1. CuGaS₂(110)/AlSb(110): ML-r²SCAN+rVV10 (remark: this method failed a lab check) work of separation per unit area 0.6 J/m²
2. TiAl₃(101)/K₃AuO(110), fit 2: ML-r²SCAN+rVV10 (remark: this method failed a lab check) work of separation per unit area 1.3 J/m²
3. AuSn(10-11)/Cs₂TeBr₆(100): ML-r²SCAN+rVV10 (remark: this method failed a lab check) work of separation per unit area 0.3 J/m²
4. NiSb(10-10)/GeSb₂Te₄(0001): ML-r²SCAN+rVV10 (remark: this method failed a lab check) work of separation per unit area 0.4 J/m²
5. V(110)/Ba₅Sb₄(100): ML-r²SCAN+rVV10 (remark: this method failed a lab check) work of separation per unit area 2.2 J/m²
6. LiPb(11-20)/CoAsS(010): ML-r²SCAN+rVV10 (remark: this method failed a lab check) work of separation per unit area 1.2 J/m²
7. PbSe(100)/RbCaF₃(100): ML-r²SCAN+rVV10 (remark: this method failed a lab check) work of separation per unit area 0.5 J/m²
8. PbSe(100)/LaP(100): ML-r²SCAN+rVV10 (remark: this method failed a lab check) work of separation per unit area 0.9 J/m²
9. ThP(100)/CuAlTe₂(103): ML-r²SCAN+rVV10 (remark: this method failed a lab check) work of separation per unit area 1.1 J/m²
10. TaRu(101)/LaCuOS(001): ML-r²SCAN+rVV10 (remark: this method failed a lab check) work of separation per unit area 2.5 J/m²
11. RuAl(100)/SiC(110) [F-43m]: ML-r²SCAN+rVV10 (remark: this method failed a lab check) work of separation per unit area 5.0 J/m²
12. LiOH(001)/cubic ZrO₂(110): ML-r²SCAN+rVV10 (remark: this method failed a lab check) work of separation per unit area 1.0 J/m²
13. Al(111)/TiC(100): ML-r²SCAN+rVV10 (remark: this method failed a lab check) work of separation per unit area 2.3 J/m²
14. NdCd(111)/WSe₂(0001): ML-r²SCAN+rVV10 (remark: this method failed a lab check) work of separation per unit area 0.9 J/m²
15. TiCoSb(110)/GeS(100): ML-r²SCAN+rVV10 (remark: this method failed a lab check) work of separation per unit area 1.3 J/m²
16. WP₂(111)/NbAu₂(11-20): ML-r²SCAN+rVV10 (remark: this method failed a lab check) work of separation per unit area 3.1 J/m²